* ZnSnP2 in Fm-3c, neutral Zn vacancy, Zn-rich: ML-r²SCAN+rVV10 formation energy E_f 2.08 eV
* cubic francium thallium gadolinium fluoride (Fr2TlGdF6) in Fm-3m, neutral gadolinium-site vacancy (VGd), gadolinium-rich environment: ML-r²SCAN+rVV10 formation energy E_f 13.65 eV
* tetragonal europium tungsten oxide (EuWO4) in I41/a, neutral tungsten-site vacancy (VW), tungsten-rich environment: ML-DFT-r2SCAN formation energy E_f 4.24 eV
* orthorhombic Ta-V-Ir-Pt compound TaVIrPt in Pmmm, neutral tantalum-site vacancy (v_Ta), tantalum-rich environment: ML-DFT-r2SCAN formation energy E_f 2.96 eV
* tetragonal magnesium titanium tungsten nitride (Mg2TiWN4) in I-4m2, neutral nitrogen-site vacancy (VN), nitrogen-rich environment: ML-DFT-r2SCAN formation energy E_f 2.36 eV
* tetragonal TaYBa2O6, neutral oxygen-site vacancy (VO), oxygen-rich environment: ML-DFT-r2SCAN formation energy E_f 7.08 eV
* Sr5Ga2Bi5 in C2/m, neutral Bi vacancy, Bi-rich: ML-r²SCAN+rVV10 formation energy E_f 0.89 eV
* tetragonal Rh-Fe-Pd compound RhFePd6 in P4/mmm, neutral iron-site vacancy (VFe), iron-rich environment: ML-DFT-r2SCAN formation energy E_f 1.74 eV